Estimates for ideal, clean interfaces

ML-predicted r2SCAN+rVV10 gives the niobium pentoxide (111)–ruthenium aluminide (110) interface (remark: this method failed a lab check: a work of adhesion's change between two substrates) a work of separation (WoS) of 1.45 J/m².